{"compound": "tetragonal Rb₂NiO₂(001) slab", "space_group": "I4/mmm", "system": "from the bulk band edges", "method": "ML-HSE", "E_vac − E_VBM [eV]": 4.30}
{"compound": "SrDyAgTe3", "space_group": "Cmcm", "system": "Ag migration by the interstitial mechanism, charge: 1, path: the easiest", "method": "ML-HSE06 on a learned potential's paths", "migration barrier E_m [eV]": 0.62}
{"compound": "melt-quenched amorphous GeSbTeSe (atomic ratio Ge:Sb:Te:Se = 15:14:7:64)", "method": "ML-r²SCAN+rVV10", "remark": "a learned potential made the glass", "Young modulus [GPa]": 16.1}
{"compound": "tetragonal ordered In₀.₅Ga₀.₅As", "space_group": "P4̄m2", "system": "substitutional silicon impurity at the gallium site", "method": "an ML model of the study of a defect (r²SCAN+rVV10, against HSE06's band edges, with one trapped carrier's self-interaction removed)", "remark": "further charges may be stable", "defect formation enthalpy at mid-gap E_F under the growth conditions most favourable to the defect [eV]": 0.11}
{"compound": "tetragonal CaMoO₄", "space_group": "I4₁/a", "system": "hydrogen in an interstitial position", "method": "ML-DD-RSH-CAM", "remark": "further charges may be stable", "ε(+/0) − E_v [eV]": 4.40}
{"compound": "orthorhombic ZrCo₅P₂(411) slab", "space_group": "Immm", "method": "ML-RPBE", "DFT-RPBE adsorption energy E_ads of H [eV]": -0.75}
{"compound": "trigonal NiAl₉Si₂(011̄2) slab", "space_group": "P3̄m1", "method": "ML-r²SCAN", "vacuum work function [eV]": 4.20}
{"compound": "Cs3Na2Ga4TcH15", "space_group": "R3m", "method": "ML-r²SCAN", "electron effective mass [mₑ]": 3.9}
{"compound": "orthorhombic Hf₂ZnGe₄(041) slab", "space_group": "Cmcm", "method": "ML-r²SCAN", "vacuum work function [eV]": 4.52}
{"compound": "film of Ta₃Au on AlN (101̄0)", "method": "ML-r²SCAN with HSE06 band edges", "remark": "this method failed a lab check", "n-type barrier height [eV]": 2.60}
{"compound": "β-Ga₀.₇₅Al₁.₂₅O₃/β-Al₀.₂₅In₀.₅Ga₁.₂₅O₃ heterostructure on β-Al₀.₅Ga₁.₅O₃(010)", "method": "an ML model of a dielectric-dependent hybrid + SOC", "remark": "this method failed a lab check", "valence-band offset (first layer minus the second layer) [eV]": -0.25}
{"compound": "monoclinic Ag₃Ga(PO₄)₂(001) slab", "space_group": "C2/m", "method": "ML-r²SCAN", "E_vac − E_VBM [eV]": 5.60}
{"compound": "TiNi on CdS(10-10)", "method": "ML-r²SCAN", "specific interface energy γ_i [J m-2]": -0.53}
{"compound": "tetragonal BaGeW₂O₈", "space_group": "I4̄", "method": "ML-HSE", "predicted energy gap [eV]": 3.81}
{"compound": "monoclinic Al₄P₆N₁₂S", "space_group": "Cm", "method": "ML-r²SCAN", "ε(0)": 7.9}
{"compound": "phenakite-type Be₂GeO₄", "method": "ML-r²SCAN", "optical dielectric constant": 3.05}
{"compound": "amorphous S79Sn21 oxide", "method": "ML-r²SCAN+rVV10", "remark": "a learned potential made the glass", "energy of formation ΔE_f [eV per atom]": -1.73}
{"compound": "PtSeO", "space_group": "P3m1", "method": "ML-HSE", "optical dielectric constant": 11.6}
{"compound": "monoclinic Fe₃PtAs₄", "space_group": "Pm", "method": "ML-r²SCAN", "plasma frequency ω_p [eV]": 2.22}
{"compound": "hexagonal Re (101̄0) deposited on spinel Mg₂GeO₄ (110)", "method": "ML-r²SCAN+rVV10 with HSE06 band edges", "remark": "this method failed a lab check", "n-type barrier height [eV]": 1.47}
{"compound": "LiGaSiSe4", "space_group": "I-4", "method": "ML-r²SCAN+rVV10", "hole effective mass [mₑ]": 1.20}
{"compound": "monoclinic BaTl₂S₄", "space_group": "P2₁/c", "method": "ML-r²SCAN+rVV10", "electron effective mass [mₑ]": 0.33}
{"compound": "TaCrGaC", "space_group": "P-3m1", "method": "ML-r²SCAN", "compression modulus [GPa]": 168}
{"compound": "melt-quenched amorphous SnAsTe (atomic ratio Sn:As:Te = 15:13:72)", "method": "ML-r²SCAN+rVV10", "remark": "a learned potential made the glass", "volumetric mass density [g/cm3]": 5.79}
{"compound": "Rh2Sb on InP(001)", "method": "ML-r²SCAN", "specific interface energy γ_i [J m-2]": 0.25}
{"compound": "F-43m ZnS(110) on I41/amd Mg2NF(101)", "method": "ML-r²SCAN+rVV10 with HSE06 band edges", "valence-band offset (film minus the substrate) [eV]": -0.37}
{"compound": "cubic Li₄Ga₅Cu₆Bi₅Te₂₀", "space_group": "P2₁3", "system": "at a temperature of 300 K", "method": "ML-r²SCAN+rVV10", "lattice contribution to thermal conductivity in the isotopically pure limit [W/m·K]": 0.84}
{"compound": "a-CoAlB (atomic ratio Co:Al:B = 52:29:19)", "method": "ML-r²SCAN", "remark": "a learned potential made the glass; the modulus is about 15% above a fully relaxed glass's", "Young modulus [GPa]": 178}
{"compound": "1L BiOCl supported on Ru (112̄0)", "method": "ML-r²SCAN+rVV10", "unrelaxed separation energy per unit area [J m-2]": 0.87}
{"compound": "monoclinic LaTa₂NbN₆(102) slab", "space_group": "P2₁/c", "method": "ML-r²SCAN+rVV10", "E_vac − E_VBM [eV]": 5.06}
{"compound": "orthorhombic BaGeO₃", "system": "barium vacancy diffusion, ion charge: 2, path: the easiest", "method": "ML-r²SCAN on a learned potential's paths", "migration barrier E_m [eV]": 0.93}
{"compound": "melt-quenched amorphous Al–Si–La–O (21.5 at.% Al, 11.7 at.% Si, 4.5 at.% La and 62.3 at.% O)", "method": "ML-r²SCAN", "remark": "a learned potential made the glass", "per-atom formation energy [eV per atom]": -3.15}